Values estimated by a neural network for known or invented materials (not simulated directly):

With ML-r2SCAN+rVV10, we obtain for Hg4GeTeRh4Se10 (space group P3) a density of 8.04 g/cm³.
Calculations on Sc2Au4MgSn (space group R-3m, #166) with ML-r²SCAN yield a Young's modulus of 71 GPa.
With ML-r²SCAN, we obtain for SeZrO4 (space group I41md, #109) (at 300 K) a median group velocity of heat-carrying phonons of 2.87 km/s.
Calculations on Ca2Ir4NiTi3 (space group P-4m2) with ML-r²SCAN yield an average imaginary part of the interband relative permittivity (800–2500 nm) of 35.5.
Calculations on TlTa3O8 (space group P21/m, #11) with ML-r2SCAN shifted to the HSE06 gap yield a zero-frequency electronic refractive index of 2.12.
With ML-r²SCAN, we obtain for Zn2Al2O5 (space group R3m, #160) an integrated molar absorption coefficient of the strongest IR band of 1938 km/mol.
With ML-r2SCAN+rVV10, we obtain for Fe4Te3Se (space group Cmm2, #35) (at 300 K) a lattice thermal conductivity (kL) of 4.3 W/mK.
With ML-r2SCAN+rVV10 with HSE06 band edges, we obtain for a Ge self-interstitial in P2Ge3 (space group P21/c, #14) (in the growth that favours it most) (remark: further charges may be stable) a formation energy at the VBM for charge state +1 of 1.98 eV.
With ML-r²SCAN, we obtain for HfNi5Te2 (space group Immm, #71) an interband contribution to ε2 at 1 eV of 27.5.
With ML-HSE, we obtain for CaHgO2 (space group P63/mmc) a predicted lowest direct bandgap including spin-orbit interaction of 4.00 eV.
Calculations on Cu3Mg5TaN6 (space group R3m, #160) with ML-r2SCAN shifted to the HSE06 gap yield a birefringence Δn at long wavelengths of 0.142.
With ML-r²SCAN, we obtain for Y10In4N3 (space group I4/mmm, #139) an unscreened Drude plasma energy of 2.14 eV.
Calculations on Ba6CuPd2 (space group C2/m, #12) with ML-r2SCAN+rVV10 yield a reflectivity at the dip wavelength of 27.4 %.
Calculations on Ca3ThAg2Sn2F16 (space group P-4) with ML-r2SCAN shifted to the HSE06 gap yield a refractive index at a wavelength of 589 nm of 1.71.
Calculations on Ca3IrN3 (space group P63/m, #176) with ML-r²SCAN yield a minimum unscreened plasma frequency of 0.92 eV.
Calculations on Ba2LaSbO6 (space group Fm-3m, #225) (at 300 K) with ML-r²SCAN yield a constant-volume heat capacity of 2.13 MJ/(m³ K).
Calculations on MoFe2PtN (space group P4/mmm, #123) with ML-r²SCAN yield a net spin moment of 0.766 μB per atom.
Calculations on Cs3K3Se4S2 (space group P-62m) with ML-r2SCAN+SOC yield an Eg (r2SCAN+SOC) of 1.15 eV.
Calculations on Ba9In4Bi2Pd12 (space group C2/m) with ML-r2SCAN+rVV10 yield a bandgap calculated with spin–orbit coupling (SOC) of 0.00 eV.
Calculations on Al3VO6 (space group P21/m, #11) with ML-r2SCAN+U yield a ratio of bulk modulus to shear modulus of 1.93.
Calculations on RhTi4Tl5 (space group P4/mmm) with ML-r²SCAN yield a Poisson ratio of 0.303.
With ML-r2SCAN+rVV10, we obtain for Sc2VIn2NiF10 (space group P21/c, #14) a ratio of bulk modulus to shear modulus of 2.08.
With ML-r2SCAN+rVV10, we obtain for SrO-terminated SrTiO3(001) with an Ir(111) overlayer (remark: this method failed a lab check) a work of adhesion (capped at twice the metal surface energy) of 0.93 J m-2.
With ML-r²SCAN, we obtain for Ba2PuPt3 (space group Cmmm, #65) a single-crystal elastic constant C11 of 94 GPa.